Throughout this document, values are a machine-learned model's estimates of what the named functional would produce, not calculations or measurements. Some random noise has been added.

System: an interface holding 2.2e14 N atoms per square centimetre between NiAl(110) and rock salt-type HfN(001) (remark: not checked against measurements); functional: estimated r2SCAN; film-substrate work of separation (including relaxation, with the impurity remaining on the surface where it is more stable): about 2.0 J/m2.
Estimated relaxed interfacial work of separation for the NiAl(110)/fluorite-type CoSi2(111) interface after the addition of 13.3 atoms of O per square nanometre (remark: not checked against measurements) (estimated r2SCAN): about 0.7 J/m².
Property: work of separation (relaxed separated slabs minus the joined interface, per unit area, with the impurity on its preferred side); system: Os(0001) on rhenium diboride-type ReB2(11-20) with 13.4 atoms/nm² of Cl between them (remark: not checked against measurements); estimated r2SCAN value: 1.7 J/m2.
Question: For Sn occupying one Ge site next to an interstitial W atom in SiGe, what is the binding energy (neutral pair relative to its separate neutral parts, positive if bound) in estimated HSE06? Answer: 0.3 eV.
At the estimated r2SCAN level, the relaxed interfacial work of separation for Sb(0001) deposited over 6.8 F atoms per square nanometre on RuB2(110) (ruthenium diboride structure) (remark: not checked against measurements) is 0.12 J/m².
Going by estimated r2SCAN, the work of separation after relaxation for ε-TaN-type TaN(10-11) coated with Os(0001), with Mg at 3/4 monolayer coverage at the boundary (remark: not checked against measurements) should be 2.32 J/m².
Using estimated r2SCAN, we find that the work of adhesion (energy per area to part the interface into relaxed surfaces, leaving the impurity where the energy is lower) for a layer of Bi(0001) on a substrate of OsB2(110) (ruthenium diboride structure) with 11.2 atoms of Cl per square nanometre sandwiched between them (remark: not checked against measurements) is about 0.6 J/m2.
Property: binding energy (cost of moving the two defects far apart, all species neutral); system: the P-on-O substitution and one H atom in place of a host O atom in adjacent positions in the Ga2O3 lattice; estimated HSE06 value: about 0.0 eV.
Evaluating the neutral-pair binding energy for the 1NN complex of the H_O substitutional defect with substitutional Nb on the Ti site in TiO2 (P42/mnm) with estimated HSE06 gives about 1.5 eV.
Modelling the dopant-decorated vacancy Sn2V in germanium after capturing an interstitial C atom with estimated HSE06, one finds that the trapping energy (energy released when the neutral cluster binds one more neutral interstitial) is 4.4 eV.
Result for the 1NN complex of one Zn atom in an interstitial position with an interstitial Co atom in germanium, estimated HSE06 level, neutral binding energy (referenced to the two isolated neutral defects, positive if pairing is favoured): 1.17 eV.
Estimated HSE06 | the nearest-neighbour pair of interstitial F and N substituting for O in Y2O3 (Ia-3) | binding energy (neutral pair relative to its separate neutral parts, positive if bound) | about 0.5 eV
